Compound	Functional	Hole barrier from the film into the substrate [eV]
Pm-3m ScF3(110) on I-42d CuInS2(101)	ML-r2SCAN+rVV10 with HSE06 band edges	-5.61
orthorhombic AgCuS(010)/rhombohedral Al2O3(01-12) junction	ML-r2SCAN+rVV10 with HSE06 band edges	2.65